| formula | theory | remark | electron barrier [eV] |
|---|---|---|---|
| amorphous La0.9Ta0.1O1.6 on 4H-SiC | ML-r²SCAN with hybrid band edges | a learned potential made the glass; this method failed a lab check | 0.24 |
| amorphous Be0.9Pt0.1O1.1 on 4H-SiC | ML-r²SCAN with hybrid band edges | a learned potential made the glass; this method failed a lab check | 1.28 |
| amorphous Si0.9Sc0.1O1.95 on Ga2AsP | ML-r²SCAN with hybrid band edges | a learned potential made the glass; this method failed a lab check | 3.46 |
| Hf$_{0.9}$Nd$_{0.1}$O$_{1.95}$ on top of GaN | ML-r²SCAN with hybrid band edges | a learned potential made the glass; this method failed a lab check; 4f levels left out | 1.86 |
| Y$_{0.9}$Ga$_{0.1}$O$_{1.5}$ on top of InGaP$_2$ | ML-r²SCAN with hybrid band edges | a learned potential made the glass; this method failed a lab check | 1.57 |
| Sm$_{0.8}$Si$_{0.2}$O$_{1.37}$N$_{0.15}$ on top of GaN | ML-r²SCAN with hybrid band edges | a learned potential made the glass; this method failed a lab check; 4f levels left out | 1.71 |
| Tm$_{0.8}$Mg$_{0.2}$O$_{1.4}$ on top of GaN | ML-r²SCAN with hybrid band edges | a learned potential made the glass; this method failed a lab check; 4f levels left out | 1.35 |
| Ti$_{0.8}$Bi$_{0.2}$O$_{1.63}$N$_{0.18}$ on top of ML MoS$_2$ | ML-r²SCAN with hybrid band edges | a learned potential made the glass; this method failed a lab check | 0.63 |
| La$_{0.9}$Ta$_{0.1}$O$_{1.6}$ on top of GaN | ML-r²SCAN with hybrid band edges | a learned potential made the glass; this method failed a lab check | 1.82 |
| Hf$_{0.8}$Nb$_{0.2}$O$_{1.8}$N$_{0.2}$ on top of GaN | ML-r²SCAN with hybrid band edges | a learned potential made the glass; this method failed a lab check | 1.06 |
| Ga$_{0.7}$La$_{0.3}$O$_{1.29}$N$_{0.14}$ on top of Si | ML-r²SCAN with hybrid band edges | a learned potential made the glass; this method failed a lab check | 0.53 |
| LuYO$_3$ on top of ML MoS$_2$ | ML-r²SCAN with hybrid band edges | a learned potential made the glass; this method failed a lab check | 3.39 |
| Zr$_{0.8}$Ta$_{0.2}$O$_{2.1}$ on top of GaN | ML-r²SCAN with hybrid band edges | a learned potential made the glass; this method failed a lab check | 1.31 |
| Pr$_{0.6}$Al$_{0.4}$O$_{1.5}$ on top of 4H-SiC | ML-r²SCAN with hybrid band edges | a learned potential made the glass; this method failed a lab check; 4f levels left out | 0.58 |
| Ca$_{0.7}$Sc$_{0.3}$O$_{1.15}$ on top of GaN | ML-r²SCAN with hybrid band edges | a learned potential made the glass; this method failed a lab check | 1.36 |
| CaSrO$_2$ on top of Ge | ML-r²SCAN with hybrid band edges | a learned potential made the glass; this method failed a lab check | 1.90 |
| Nb$_{0.7}$Mg$_{0.3}$O$_{2.05}$ on top of GaSb | ML-r²SCAN with hybrid band edges | a learned potential made the glass; this method failed a lab check | 1.09 |
| Nb$_{0.9}$Zr$_{0.1}$O$_{2.45}$ on top of GaN | ML-r²SCAN with hybrid band edges | a learned potential made the glass; this method failed a lab check | 0.80 |
| Al$_{0.6}$P$_{0.4}$O$_{1.9}$ on top of Si | ML-r²SCAN with hybrid band edges | a learned potential made the glass; this method failed a lab check | 2.72 |
| Ti$_2$Tb$_2$O$_7$ on top of ML WSe$_2$ | ML-r²SCAN with hybrid band edges | a learned potential made the glass; this method failed a lab check; 4f levels left out | 1.36 |
| Hf$_{0.6}$Pr$_{0.4}$O$_{1.8}$ on top of GaN | ML-r²SCAN with hybrid band edges | a learned potential made the glass; this method failed a lab check; 4f levels left out | 1.78 |
| amorphous Ge0.7B0.3O1.85 on 4H-SiC | ML-r²SCAN with hybrid band edges | a learned potential made the glass; this method failed a lab check | 0.82 |
| La$_2$O$_3$ on top of Ga$_2$AsSb | ML-r²SCAN with hybrid band edges | a learned potential made the glass; this method failed a lab check | 2.45 |
| Nb$_{0.6}$Zr$_{0.4}$O$_{2.3}$ on top of Ge | ML-r²SCAN with hybrid band edges | a learned potential made the glass; this method failed a lab check | 1.35 |